At the ML-HSE06 level, Na2IrH7 (C2/c) shows an estimated band gap of 5.03 eV.
According to ML-r²SCAN, Bi3In on amorphous HfO2 with 2 O/nm² between them (remark: a learned potential made the glass; this method failed a lab check) has an effective gate work function φm,eff of 4.60 eV.